Crystal, Symmetry, Case, Functional, Remark, Result
vanadium chromium boride (V₃CrB₄), No. 25, (110)-oriented surface, ML-r²SCAN, -, adsorption energy E_ads of O at the r2SCAN level -2.0 eV
amorphous O93La7 at 3.274 g/cm³, -, -, ML-r2SCAN+rVV10, a learned potential made the glass, formation energy -0.6 eV per atom
Co₆₅Zr₁₅Ta₁₀Nb₁₀ metallic glass, -, -, ML-r²SCAN, a learned potential made the glass; the modulus is about 15% above a fully relaxed glass's, E-modulus 135 GPa
"β-Al₀.₇₅In₀.₅Ga₀.₇₅O₃/β-(Al₀.₁₂₅Ga₀.₈₇₅)₂O₃ heterojunction, coherently strained to (2̄01)-oriented β-Al₀.₂₅Ga₁.₇₅O₃", -, -, an ML model of a dielectric-dependent hybrid + SOC, this method failed a lab check, valence-band offset (β-Al₀.₇₅In₀.₅Ga₀.₇₅O₃ minus β-Al₀.₂₅Ga₁.₇₅O₃) 0.3 eV
RbLuPoS, No. 15, -, ML-r2SCAN+rVV10, -, predicted VBM–CBM gap 1.5 eV
nickel iridium selenide (NiIr₂Se₂), No. 72, -, ML-HSE06, -, predicted VBM–CBM gap 0.0 eV
Pd-Ag-Au compound PdAg₂Au₉, No. 58, -, ML-r²SCAN, -, ω_p 7.1 eV
"β-Al₁.₂₅In₀.₂₅Ga₀.₅O₃/β-(Al₀.₆₂₅Ga₀.₃₇₅)₂O₃ heterojunction, coherently strained to (001)-oriented β-AlGaO₃", -, -, an ML model of a dielectric-dependent hybrid + SOC, this method failed a lab check, conduction-band offset (β-Al₁.₂₅Ga₀.₇₅O₃ minus β-Al₁.₂₅In₀.₂₅Ga₀.₅O₃) 0.5 eV
Cu₃AsSe₃, No. 62, Se self-interstitial, ML-DD-RSH-CAM, further charges may be stable, (0/+) defect level above the top of the valence band 0.3 eV
a-Te₃₈As₃₂Se₂₆Sb₄, -, -, ML-r2SCAN+rVV10, a learned potential made the glass, E-modulus 18 GPa
strontium zinc rhodium oxide (Sr₉Zn₁₅RhO₂₇), No. 34, for T = 300 K, ML-r²SCAN, -, phonon thermal conductivity of the isotopically pure crystal 2.2 W/mK
CoSc on an a-ZrO₂ substrate, -, -, ML-r²SCAN, a learned potential made the glass, unrelaxed interfacial separation energy per unit area 4.0 J/m2
BePd on Ge(111), -, -, ML-r2SCAN with HSE06 band edges, this method failed a lab check, Schottky barrier to the conduction band 0.6 eV
a-HfO₂-Al₂O₃-La₂O₃ (molar ratio 95.3:2.6:2.1), -, -, ML-r2SCAN+rVV10, a learned potential made the glass, mass density (ρ) 9.1 g/cm3
"V₂B₃(010)/ScB₁₂(110) stack, coincidence cell 3", -, -, ML-r2SCAN+rVV10, this method failed a lab check, work of separation (WoS) 5.3 J/m2
Mn₂CrSbO₆, No. 155, (112̄3)-oriented surface, ML-RPBE, -, E_ad of S using RPBE -0.1 eV